compound; symmetry; theory; R(550 nm) [%]
AgCuIn2Se4; I-42m; ML-r2SCAN+rVV10; 25.2
TaCoIr2; P4/mmm; ML-r²SCAN; 57.0
Ir2Al5; P6_3/mmc; ML-r²SCAN; 46.6
Ta2Ru5Si2Sn; P4/mbm; ML-r²SCAN; 51.2